Properties predicted by machine learning for materials that may not exist (not simulated directly)

* GdNiSn (P-62m): ML-DFT (r2SCAN) mean atomic volume 20.1 Å³/atom
* Co1 La1 O3 (Fd-3m): ML-r2SCAN+U mean atomic volume 11.3 Å³/atom